Machine-learning estimates for possibly hypothetical materials:

With ML-r²SCAN, we obtain for PtZr₄Ba₂Sb₃ (space group P4̄m2) an interband contribution to ε_2 at 2 eV of 12.0. Calculations on Ga₂Al₉Eu₃ (space group Immm) with ML-r²SCAN yield an interband contribution to ε_2 at 2 eV of 29.3. Calculations on Fe₃Y₅ (space group Cmmm) with ML-r²SCAN yield an interband contribution to ε_2 at 2 eV of 18.2. With ML-r²SCAN, we obtain for ScNi5Ga7 (space group Imm2) an interband contribution to ε_2 at 2 eV of 17.1. Calculations on Fe₈CaSb₄ (space group I4/m) with ML-r²SCAN yield an interband contribution to ε_2 at 2 eV of 16.6. Calculations on Mn₃AlTi₂ (space group P4/mmm) with ML-r²SCAN yield an interband contribution to ε_2 at 2 eV of 15.5. Calculations on PdPt₅Mg₂ (space group Pbam) with ML-r²SCAN yield an interband contribution to ε_2 at 2 eV of 22.9. With ML-r²SCAN, we obtain for Ga2Sn4Bi (space group Cmmm) an interband contribution to ε_2 at 2 eV of 24.2. With ML-r²SCAN, we obtain for RuMgLa (space group Cmce) an interband contribution to ε_2 at 2 eV of 19.1. With ML-r2SCAN+U, we obtain for BaCa3PrMn2Co3O15 (space group P4/mmm) an interband contribution to ε_2 at 2 eV of 3.70. Calculations on Pd₂RuMg₃ (space group P4/mmm) with ML-r²SCAN yield an interband contribution to ε_2 at 2 eV of 14.2. Calculations on AgCu₄Er (space group F4̄3m) with ML-r²SCAN yield an interband contribution to ε_2 at 2 eV of 19.1. Calculations on In₂Nb₂Mg (space group Pmmn) with ML-r²SCAN yield an interband contribution to ε_2 at 2 eV of 22.9. Calculations on Bi₇Sn₆In₈ (space group R3m) with ML-r2SCAN+rVV10 yield an interband contribution to ε_2 at 2 eV of 26.2. With ML-r²SCAN, we obtain for CuPtMgSc (space group F4̄3m) an interband contribution to ε_2 at 2 eV of 5.27. With ML-r²SCAN, we obtain for La5IrPt12Au4 (space group P63/mmc) an interband contribution to ε_2 at 2 eV of 23.5.